- monoclinic K2SnGe2O7 in P2_1/c, #14: ML-r2SCAN shifted to the HSE06 gap birefringence at long wavelengths 0.025
- tetragonal LuTi3Mn4ReAu in I-4m2, #119: ML-r2SCAN meta-GGA log moment slope with log volume 1.4
- orthorhombic Co3SiN4F in Pnma, #62: ML-r2SCAN shifted to the HSE06 gap refractive index at long wavelengths 3.1
- interface between TiN(001) and Li2O(111): ML-r2SCAN+rVV10 spacing 2.2 Å
- tetragonal cadmium diphosphide in I4_122, #98, C_P center: ML-HSE06 hybrid DFT (remark: further charges may be stable) transition level below conduction band (0/-1) 1.1 eV
- monoclinic CdNiSnS4 in P2_1/m, #11: ML-r2SCAN+U magnon bandwidth 46 meV
- Nb2HfMo8 in P1: ML-r2SCAN meta-GGA longitudinal sound speed 5.9 km/s
- YIr2 in Cmcm: ML-r2SCAN meta-GGA mean interband ε2 from 800 to 2500 nm 52
- monoclinic MgCdZnS3 in Cc, #9: ML-r2SCAN+rVV10 universal anisotropy index 0.5
- Ni5B3 in I4/mcm: ML-r2SCAN meta-GGA size of the spin polarisation at Fermi level 4 %
- trigonal V3Fe8Ca in P3m1, #156: ML-r2SCAN meta-GGA volume 14 Å³/atom
- hexagonal TiAuPt in P-62m, #189: ML-r2SCAN meta-GGA interband ε2 (5 eV) 10